Approximate values from a learned model for materials that may not exist (not first-principles results)

CdPdWO6 in P-31c by ML-r2SCAN => isochoric specific heat at 298 K 0.334 J/(g K)
Sr7Th2Co14Ru in P-43m by ML-r2SCAN => isochoric specific heat at 298 K 0.290 J/(g K)
orthorhombic NaMg(CO₃)(OH) in Pmn2₁ by ML-r2SCAN => isochoric specific heat at 298 K 0.99 J/(g K)
CdMg2Sb2(PO4)6 in R-3 by ML-r²SCAN+U => isochoric specific heat at 298 K 0.576 J/(g K)
orthorhombic RuKCs₂F₆ in Immm by ML-r²SCAN+U => isochoric specific heat at 298 K 0.432 J/(g K)
monoclinic ZnAgKO₂ in C2/m by ML-r2SCAN => isochoric specific heat at 298 K 0.441 J/(g K)
trigonal CsGaS₂O₈ in P-3 by ML-r²SCAN+U => isochoric specific heat at 298 K 0.499 J/(g K)
cubic Ir₃CuTmO₆ in Fm-3m by ML-r²SCAN+U => isochoric specific heat at 298 K 0.239 J/(g K)
rhombohedral MoPu₃Ba₄O₁₂ in R-3m by ML-r2SCAN => isochoric specific heat at 298 K 0.276 J/(g K)
orthorhombic InLa₂AsO₇ in Ama2 by ML-r2SCAN => isochoric specific heat at 298 K 0.370 J/(g K)
orthorhombic Sn₂OIF in Cccm by ML-r2SCAN => isochoric specific heat at 298 K 0.285 J/(g K)
BaSnGe3Te4Se in P-1 by ML-r²SCAN+rVV10 => isochoric specific heat at 298 K 0.226 J/(g K)
Sb10S3 in R-3m by ML-r²SCAN+rVV10 => isochoric specific heat at 298 K 0.238 J/(g K)
trigonal Mo₂HfC₃ in P-3m1 by ML-r2SCAN => isochoric specific heat at 298 K 0.271 J/(g K)
tetragonal TiRh₂Ge in I4/mmm by ML-r2SCAN => isochoric specific heat at 298 K 0.284 J/(g K)
rhombohedral MgRb₄Sb₂ in R-3m by ML-r²SCAN+rVV10 => isochoric specific heat at 298 K 0.277 J/(g K)
CaAgP in P63/mmc by ML-r2SCAN => isochoric specific heat at 298 K 0.393 J/(g K)
Rb4Nb2CrFe2O15 in Pmn21 by ML-r²SCAN+U => isochoric specific heat at 298 K 0.496 J/(g K)
orthorhombic Nb₄Ta₂Mg₆O₂₁ in Imma by ML-r2SCAN => isochoric specific heat at 298 K 0.502 J/(g K)
triclinic NiSe₆I₂ in P-1 by ML-r²SCAN+rVV10 => isochoric specific heat at 298 K 0.273 J/(g K)
Pt4Al in P213 by ML-r2SCAN => isochoric specific heat at 298 K 0.147 J/(g K)
monoclinic LiCu₂SrF₈ in P2/m by ML-r2SCAN => isochoric specific heat at 298 K 0.684 J/(g K)
tetragonal Bi₆Zn₃Tl₃O₂₆ in I-4m2 by ML-r2SCAN => isochoric specific heat at 298 K 0.305 J/(g K)
Ba6Li2SiSn3Se4S12 in Pmm2 by ML-r²SCAN+rVV10 => isochoric specific heat at 298 K 0.335 J/(g K)